Estimates from a network trained on simulations for materials that may not exist (not first-principles results):

fcc Ni(100)/tetragonal Ba₄Sb₂O(001) by ML-r2SCAN+rVV10 (remark: this method failed a lab check) → work of separation 1.56 J/m²
Co₄ScP₂ (No. 136) by ML-r2SCAN → formation energy -0.68 eV/atom
NbC(100)/single-layer BiOBr by ML-r2SCAN+rVV10 → unrelaxed work of separation 0.45 J/m²
Ir(100)/single-layer SnS by ML-r2SCAN+rVV10 with HSE06 band edges (remark: this method failed a lab check) → electron barrier 0.80 eV
C₁₁H₄O₃S₂ (No. 4) by ML-r2SCAN+rVV10 → hole mass 4.9 m_e
CeMnRuGe2 (I-4m2) by ML-r2SCAN → formation energy -0.65 eV/atom
SiMoI₂O₄ (No. 57) by ML-r2SCAN+D4 → mean lattice thermal conductivity with one isotope of each element at 300 K by the Boltzmann equation in r2SCAN 3.9 W/(m K)
In₂Cs₂As₃ (No. 12), In self-interstitial by ML-DD-RSH-CAM (remark: further charges may be stable) → transition level above valence band (+1/0) 0.97 eV
Pd2Ge on 3C-SiC(001) by ML-r2SCAN → interface energy 1.39 J/m²
glassy Te₀.₄₉Si₀.₂₈S₀.₂₃ by ML-r2SCAN+rVV10 (remark: a learned potential made the glass) → density 3.80 g/cm³
amorphous SiO₂/HfO₂ with a mixed-oxide dipole layer (75% La, 25% Nb) by ML-r2SCAN (remark: a learned potential made the glass; this method failed a lab check; the HfO2 is largely crystalline) → threshold shift -0.504 V
LaCuOS (lanthanum copper oxysulfide) (No. 129), (100) face by ML-r2SCAN+rVV10 → surface energy 1.00 J/m2